ML estimates (not first-principles results):

ML-r2SCAN+U predicts that Cs2Mn9Ag4F24 in C2/m has an electron band mass of 0.6 m_e.
ML-DFT-r2SCAN gives HfSi15O32 in P1 a predicted bandgap energy of 5.8 eV.
ML-r2SCAN+rVV10 predicts that amorphous Al74Ta21La5 oxide (remark: a learned potential made the glass) has a mass density of 4.8 g/cm3.
ML-r2SCAN+rVV10 gives a-(Y2O3)0.386(ZrO2)0.425(Al2O3)0.102(La2O3)0.087 (remark: a learned potential made the glass) a modulus of elasticity in tension of 117 GPa.
ML-HSE06 with spin–orbit coupling predicts that the Si1−xGex (x = 0.71875)–Si1−xGex (x = 0.75) heterointerface (substrate: Si0.75Ge0.25(110)) (remark: this method failed a lab check) has a conduction band discontinuity ΔE_c (positive if higher in Si0.25Ge0.75) of 0.0 eV.
ML-DFT-r2SCAN gives Ta3Tc on top of amorphous Al2O3, with 2 O/nm² at the interface (remark: a learned potential made the glass) an ideal work of separation with unrelaxed surfaces of 2.7 J/m2.
ML-r2SCAN+rVV10 with HSE06 band edges predicts that the GaSe(0001) [P6_3/mmc]/NaCl(100) [Fm-3m] heterojunction has a valence band discontinuity ΔE_v (positive if higher in GaSe) of 2.2 eV.
ML-DFT-r2SCAN predicts that Br in hcp Co at 700 K has a grain boundary segregation free energy of -1.1 eV.